Estimates only: a machine-learned model predicted what each named method would give, and no value below is a calculation or measurement. Some random noise has been added.

ML-predicted HSE06 puts the defect-pair binding energy (all species neutral, positive for attraction) for the Ag interstitial and Br at a site normally held by C in adjacent positions in the 3C-SiC lattice at 0.60 eV.
Q: What is the ML-predicted HSE06 pair binding energy (neutral charge states, negative if unbound) for the Ge monovacancy next to one Ga atom in place of a host Ge atom in quartz-type GeO2? A: 2.62 eV.
Q: What is the ML-predicted HSE06 pair stabilization energy (energy saved by combining two neutral defects into a neutral complex) for a single Ru interstitial directly beside an interstitial Zr atom in Ge? A: 1.6 eV.
The ML-predicted r2SCAN+rVV10 relaxed work of separation for the Ag(001)/rock salt-type TiN(110) interface after the addition of Zr at an areal density of 6.6 nm^-2 (remark: this method has passed no lab check, and failed one on pairs that react) is 2.9 J/m2.
As for the Ta interstitial as a nearest neighbour of interstitial Ru in Ge (Fd-3m), the complex binding energy (sum of the two neutral formation energies minus that of the neutral pair) with ML-predicted HSE06 comes out at 1.24 eV.
Here the work of separation (relaxed separated slabs minus the joined interface, per unit area, with the impurity on its preferred side) for NiAl(110) on ε-TaN-type TaN(11-20) with a sheet density of 6.7e14 O atoms per cm² where the two meet (remark: not checked against measurements) is given by ML-predicted r2SCAN as 0.98 J/m2.
Modelling a substitutional Ta atom next to one Cr atom in an interstitial position in germanium with ML-predicted HSE06, one finds that the binding energy (energy released when two neutral defects form a neutral pair) is 1.88 eV.
ML-predicted r2SCAN+rVV10 relaxed separation energy per unit area for Rh(111) deposited over H impurities at 1.2e15 cm⁻² on rutile-type TiO2(110) (remark: this method failed a lab check: a work of adhesion's change between two substrates): 0.6 J/m².
We report the ML-predicted HSE06 pairing energy (isolated neutral defects minus neutral pair, positive if bound) for monolayer MoS2 containing Cl on the S sublattice and the Mo vacancy as nearest neighbours as 2.4 eV.
In ML-predicted r2SCAN+rVV10, the relaxed work of separation (impurity left on the energetically preferred surface) associated with an interface holding 0.47 ML of Zr between Ag(111) and Pd2Si(11-21) (Fe2P structure) (remark: this method has passed no lab check, and failed one on pairs that react) is 2.9 J/m².
The ML-predicted r2SCAN number for the relaxed work of separation (cost per unit area of detaching the film, with the impurity on the more favourable face) of an overlayer of Pb(001) on TaSi2(10-11) (C40 structure) with 13.5 Mg atoms per square nanometre at the buried interface (remark: not checked against measurements) is about 1.0 J/m².
The table lists the ML-predicted HSE06 interstitial trapping energy for the complex formed when one Mn atom in an interstitial position joins a cluster of one Sn substituted next to a vacancy in germanium (remark: all defects neutral) as 3.3 eV.
For a pair of adjacent defects in 3C-SiC comprising Sn at a site normally held by Si and Ni at an interstitial site, the ML-predicted HSE06 pair binding energy (neutral charge states, negative if unbound) is about 1.0 eV.
